Rough figures, taken from calculations and perturbed at random.

The short answer is that the approximate r2SCAN impurity segregation energy (interface minus bulk GaAs) for antimony occupying the arsenic site at the boundary between the AlAs layer and the underlying GaAs(001) (1.56×10¹⁴ per cm²) is -0.01 eV.
The value we adopt for the approximate r2SCAN impurity segregation energy (interface minus bulk Si0.5Ge0.5) of B in place of Ge or Si at the interface of Si0.5Ge0.5 on Ge(001) (0.78×10¹⁴ per cm²) (remark: the alloy is an ordered stand-in) is about -0.11 eV.
In this work, the impurity segregation energy (interface minus bulk Si0.5Ge0.5) for Bi_Ge or Bi_Si at the Si0.5Ge0.5/Si(111) interface (1.95×10¹⁴ per cm²) (remark: the alloy is an ordered stand-in) at the approximate HSE06 level is -0.11 eV.
The approximate HSE06 result for the impurity segregation energy (interface minus bulk Si0.75Ge0.25) of Pb_Ge or Pb_Si at the Si0.75Ge0.25/Si(001) interface (1.69×10¹⁴ per cm²) (remark: the alloy is an ordered stand-in) is 0.06 eV.
In approximate HSE06, the impurity segregation energy (interface minus bulk Si0.75Ge0.25) associated with O (interstitial) at the boundary between the Si0.75Ge0.25 layer and the underlying Si(001) (1.69×10¹⁴ per cm²) (remark: the alloy is an ordered stand-in; a nearly equal site gives another shift) is about 0.06 eV.
The approximate r2SCAN value of the interface segregation energy E_seg with respect to bulk Si for Cu (interstitial) at the boundary between the Si0.75Ge0.25 layer and the underlying Si(110) (0.6×10¹⁴ per cm²) (remark: the alloy is an ordered stand-in) is about -0.03 eV.
If approximate HSE06 is used for the hydrogen interstitial at the interface between Al0.25Ga0.75As and the GaAs(001) substrate (1.56×10¹⁴ per cm²), the resulting impurity segregation energy (interface minus bulk Al0.25Ga0.75As) is -0.05 eV.
Going by approximate r2SCAN, the interface segregation energy E_seg with respect to bulk Ge for substitutional Tl on the Ge site at the GaAs/Ge(001) interface (0.78×10¹⁴ per cm²) should be -0.6 eV.
In approximate r2SCAN, the impurity segregation energy (interface minus bulk Si0.75Ge0.25) associated with Br (interstitial) at the boundary between the Si0.75Ge0.25 layer and the underlying Si(110) (0.6×10¹⁴ per cm²) (remark: another sort of site lies lower; the alloy is an ordered stand-in) is 0.02 eV.
The approximate HSE06 value of the impurity segregation energy (interface minus bulk Al0.5Ga0.5As) for the Be-for-Al or Be-for-Ga substitution at the heterointerface of Al0.5Ga0.5As on (001)-oriented GaAs (1.56×10¹⁴ per cm²) is about -0.12 eV.
Using approximate HSE06, we find that the interface segregation energy E_seg with respect to bulk Si for Cu as an interstitial at the interface of Si0.75Ge0.25 on Si(001) (1.69×10¹⁴ per cm²) (remark: the alloy is an ordered stand-in) is about 0.00 eV.
